These calculated values have been blurred a little, so none is exact.

The value we adopt for the approximate hybrid DFT (HSE06) transition level below conduction band (+6/+4) of the S-Ca pair (S_O–Ca_Hf) in monoclinic hafnium oxide (P2₁/c) (remark: the host may rearrange around Ca_Hf–S_O(+6); Ca_Hf–S_O(+6) may not be converged; Ca_Hf–S_O(+4) may not be converged) is about 5.58 eV.
Approximate DFT (r2SCAN) | a crystalline Ta electrode on HfO₂, with 2 O/nm² at the interface (remark: a learned potential made the glass) | unrelaxed work of separation | about 3.0 J/m²
The entry for the Si-Hf pair (Si_Zr–Hf_Zr) in m-zirconia records the approximate PBE0 transition level above valence band (0/-1) as 5.3 eV.
For a system consisting of vacancy-assisted diffusion of substitutional Nb on Ir sites in fcc iridium (Fm3̄m), the approximate DFT (r2SCAN) activation energy of diffusion is 4.2 eV.
Estimated binding energy (positive if they attract) (Mg_Si(-1) + P_C(+1) → Mg_Si–P_C(0)) for the P-Mg pair (P_C–Mg_Si) in 4H-silicon carbide (P6₃mc) (approximate hybrid DFT (HSE06)): about 0.55 eV.
At the approximate r²SCAN (VASP, unrelaxed, k points: 4) level, the shift of the electron barrier for substitutional Se on Si site 1 of plane 2, with 4 Si nearest neighbors, in sample 14 of an amorphous Ti₀.₅₀Si₀.₅₀ contact to Si is -0.3 eV.
In the case of an interstitial oxygen impurity at the film-substrate interface of GaAs on Ge(001) (0.78×10¹⁴ per cm²) (remark: a nearly equal site gives another shift), the segregation energy (from the interior of GaAs) from approximate DFT (r2SCAN) is -0.53 eV.
In approximate r²SCAN+rVV10 with HSE06 band edges, the conduction offset (film less substrate) associated with R-3c LaAlO3(11-20) on Ia-3 Y2O3(110) is about -0.4 eV.
